formula, space group, case, method, remark, result
Mo₂Re₂H₃, Pbam, -, ML-r²SCAN, -, bulk modulus 313 GPa
KLuSi₂O₆, C2/c, (11-1) slab, ML-r²SCAN+rVV10, -, surface energy 1.2 J/m2
Yb(110) on an Ag₂BaS₂(10-11) substrate, -, -, ML-r²SCAN+rVV10, this method failed a lab check, work of separation 1.6 J/m²
"interface of LaAl₀.₂₅Sc₀.₇₅O₃ with SrZr₀.₇₅Sn₀.₂₅O₃, strained to SrZrO₃ (001)", -, -, an ML model of a dielectric-dependent hybrid + spin-orbit coupling, this method failed a lab check, hole barrier from the first layer into the second 0.6 eV
NiHf(BO₃)₂, R3m, -, "ML-r²SCAN+U, with HSE06's ε∞", -, static dielectric constant 10
Sn2Se3S, C2, -, ML-r²SCAN+rVV10, -, formation energy -0.4 eV/atom
KLuW2O8, P-3m1, -, ML-r²SCAN, -, shear modulus 17 GPa
amorphous Fe66Ta16Co12Mg6, -, -, ML-r²SCAN, a learned potential made the glass; the modulus is about 15% above a fully relaxed glass's, Young's modulus 141 GPa
La₂FeAuSi, P4/mmm, -, ML-r²SCAN, -, plasma frequency 2.9 eV
NiCr₅S₈, P-1, "Cr diffusion via vacancies, path: the easiest", ML-r²SCAN+rVV10 on a learned potential's paths, -, migration barrier 1.6 eV
"I41/a CaWO4(112) on Amm2 KNbO3(010), fit 2", -, -, ML-r²SCAN+rVV10 with HSE06 band edges, -, valence offset (film less substrate) -0.7 eV
Bi₈Sc₂₃IrO₄₈, P2, -, ML-PBE0, -, estimated band gap 3.7 eV
"interface of InGaSb (In fraction 0.9375) with In₀.₅₆₂₅Al₀.₃₁₂₅Ga₀.₁₂₅Sb, strained to In₀.₉₃₇₅Ga₀.₀₆₂₅Sb (001)", -, -, ML-HSE06 + spin-orbit coupling, this method failed a lab check, hole barrier from the first layer into the second 0.1 eV
BaMn2TiSi2O10, P21/m, -, ML-r²SCAN+U, -, electron effective mass 4 m_e
amorphous Co94Hf3P3, -, -, ML-r²SCAN, a learned potential made the glass, formation energy 0.0 eV/atom
K₃Nb₂Cu₆ReS₁₂, C2, -, ML-r²SCAN, -, estimated band gap 1.2 eV
amorphous C96Co4 at 2.375 g/cm³, -, -, ML-r²SCAN+rVV10, a learned potential made the glass, Young's modulus 307 GPa
crystalline Hf on amorphous SiO2, -, -, ML-r²SCAN, a learned potential made the glass, unrelaxed work of separation 3.3 J/m²
Li₂U₃AgO₃F₁₂, Cc, -, ML-HSE, -, estimated band gap 3.4 eV
Rh₂P(111)/CaZn₂P₂(10-11), -, -, ML-r²SCAN+rVV10 with HSE06 band edges, this method failed a lab check, electron barrier 1.0 eV
Rb₂KGaF₆, Fm-3m, (100) slab, ML-r²SCAN, -, surface energy 0.4 J/m2
"melt-quenched amorphous Si–Sr–O–N (28.1 at.% Si, 8.9 at.% Sr, 58.6 at.% O and 4.4 at.% N)", -, -, ML-r²SCAN, a learned potential made the glass, formation energy -2.9 eV/atom
"interface of SiGe (Ge fraction 0.1875) with SiGe (Ge fraction 0.4375), strained to Si (110)", -, -, ML-HSE06 + spin-orbit coupling, this method failed a lab check, hole barrier from the first layer into the second -0.3 eV
ScSnSe, P4/nmm, "neutral Se vacancy, Se-rich", ML-r²SCAN, -, formation energy 3.3 eV